Crystal	Space group	Case	Method	Antisite pair formation energy (nearby sites) [eV]
Na8PaSb3O14	P6_3/m, No. 176	single Na ↔ O site swap, charge: 0	ML-r²SCAN	3.90
Mg6SiO8	Fm-3m, No. 225	single Mg ↔ Si site swap, charge: 0	ML-r²SCAN	1.97
YAgGe	P6_3mc, No. 186	single Ag ↔ Ge site swap, charge: 0	ML-r²SCAN	1.75
NbMg16	Cmcm, No. 63	single Nb ↔ Mg site swap, charge: 0	ML-r²SCAN	1.02
MgTiSb2S4O4	P1	Mg and Ti on each other's sites, charge: 0	ML-r²SCAN	0.46
Y3Al2Sn2	Immm, No. 71	single Al ↔ Sn site swap, charge: 0	ML-r²SCAN	0.54
Ca2Sn	Fm-3m	Ca and Sn on each other's sites, charge: 0	ML-r²SCAN	5.02
Ba7Ir12B12	R-3m, No. 166	single B ↔ Ir site swap, charge: 0	ML-r²SCAN	2.61